# Values estimated by a neural network for known or invented materials

monoclinic Ta10N7 (C2/m) | ML-r2SCAN | resistivity at 300 K 62 μΩ cm
BeFe3 (P63/mmc) | ML-PBEsol with spin–orbit coupling | resistivity at 300 K 31 μΩ cm
monoclinic Zr3CSe2 (C2/m) | ML-r2SCAN | resistivity at 300 K 40 μΩ cm
Hf3Ta9Co4B20 (Pmma) | ML-r2SCAN | resistivity at 300 K 32 μΩ cm
YMgP (P63/mmc) | ML-r2SCAN | resistivity at 300 K 32 μΩ cm
Cr3B16H8Pd6Pt3 (P4mm) | ML-r2SCAN | resistivity at 300 K 26 μΩ cm
BaIrGa3 (Pm-3m) | ML-PBEsol | resistivity at 300 K 67 μΩ cm
tetragonal ScFe2Pd4Rh2 (I4/mcm) | ML-r2SCAN | resistivity at 300 K 14 μΩ cm
orthorhombic Y3Si5 (Fdd2) | ML-r2SCAN | resistivity at 300 K 77 μΩ cm
CdB (I41/amd) | ML-r2SCAN | resistivity at 300 K 8 μΩ cm
hexagonal Ho3Sc2Al4 (P63/mcm) | ML-r2SCAN | resistivity at 300 K 132 μΩ cm
cubic yttrium antimonide (Fm-3m) | ML-PBEsol with spin–orbit coupling | resistivity at 300 K 21 μΩ cm